Surrogate-model predictions

We ran surrogate r²SCAN+rVV10 on orthorhombic perovskite NaMgF₃(101) on an orthorhombic Bi₂GeO₅(100) substrate and found that its work of separation is 1.11 J m⁻². When monoclinic NbAs₂(20-1) on an orthorhombic CaH₂(100) substrate is calculated with surrogate r²SCAN+rVV10 (remark: this method failed a lab check: work of separation), the work of separation is 1.51 J m⁻². We ran surrogate r²SCAN+rVV10 on cubic CoGa(110) on a tetragonal Sn(100) substrate and found that its work of separation is 1.8 J m⁻². We ran surrogate r²SCAN+rVV10 on R3m MoS2(0001) on P-4m2 HgCdTe2(001) [zincblende (100)] and found that its work of separation is 0.26 J m⁻². We ran surrogate r²SCAN+rVV10 on rhombohedral Bi₄Se₃(0001) on a rhombohedral Bi₂Te₃(0001) substrate (remark: this method failed a lab check: work of separation) and found that its work of separation is 0.41 J m⁻². When tetragonal ZrS(001) on a cubic ZrMo₂(100) substrate is calculated with surrogate r²SCAN+rVV10, the work of separation is 2.1 J m⁻². We ran surrogate r²SCAN+rVV10 on cubic GaP(110) on an orthorhombic Bi₂TeO₆(010) substrate and found that its work of separation is 1.43 J m⁻². We ran surrogate r²SCAN+rVV10 on Al(001) in contact with CoSi₂(110) (remark: this method has passed no lab check, and failed one on pairs that react) and found that its work of separation is 2.72 J m⁻². We ran surrogate r²SCAN+rVV10 on Sc(0001) in contact with C-terminated WC(0001) (remark: this method has passed no lab check, and failed one on pairs that react) and found that its work of separation is 7.85 J m⁻². When tetragonal CuAu(001) on an α-BiTaO₄(010) substrate is calculated with surrogate r²SCAN+rVV10 (remark: this method failed a lab check: work of separation), the work of separation is 1.16 J m⁻². We ran surrogate r²SCAN+rVV10 on cubic NbO(100) on a cubic SrTl(110) substrate and found that its work of separation is 1.68 J m⁻². We ran surrogate r²SCAN+rVV10 on tetragonal FePt(100) on a tetragonal ZnGa₂Se₄(100) substrate (remark: this method failed a lab check: work of separation) and found that its work of separation is 1.37 J m⁻². When TiAl(101) in contact with Ta-terminated Ta₂N(10−11) is calculated with surrogate r²SCAN+rVV10 (remark: this method has passed no lab check, and failed one on pairs that react), the work of separation is 4.15 J m⁻². When tetragonal InGaAs₂(100) [zincblende (110)] on a double perovskite Ca₃WO₆(10-1) substrate is calculated with surrogate r²SCAN+rVV10, the work of separation is 1.11 J m⁻². When Pnma Cr3C(001) on I4/mmm ZrH2(112) is calculated with surrogate r²SCAN+rVV10, the work of separation is 3.76 J m⁻². We ran surrogate r²SCAN+rVV10 on bcc Ta(100) on a cubic Ge(100) substrate (remark: this method failed a lab check: work of separation) and found that its work of separation is 3.38 J m⁻². When hexagonal Sr(10-11) on an orthorhombic LaAsTe(001) substrate is calculated with surrogate r²SCAN+rVV10 (remark: this method failed a lab check: work of separation), the work of separation is 1.44 J m⁻². When orthorhombic BaZnOS(110) on a marcasite-type OsSb₂(010) substrate is calculated with surrogate r²SCAN+rVV10, the work of separation is 1.19 J m⁻². We ran surrogate r²SCAN+rVV10 on C15 ZrW₂(110) on a cubic InSb(110) substrate (remark: this method failed a lab check: work of separation) and found that its work of separation is 2.76 J m⁻². When cubic Rb₂TeCl₆(111) on a cubic PbS(111) substrate is calculated with surrogate r²SCAN+rVV10, the work of separation is 0.19 J m⁻². We ran surrogate r²SCAN+rVV10 on tetragonal BaHI(001) on a cubic RbCl(100) substrate and found that its work of separation is 0.2 J m⁻². When Immm V3B4(001) on P63/mmc PtSn(10-10) is calculated with surrogate r²SCAN+rVV10, the work of separation is 2.94 J m⁻². When cubic TbHg(100) on a hexagonal Nb₂AlC(0001) substrate is calculated with surrogate r²SCAN+rVV10, the work of separation is 3.32 J m⁻². When cubic C(100) on a M-LiTa₃O₈(110) substrate is calculated with surrogate r²SCAN+rVV10, the work of separation is 1.26 J m⁻².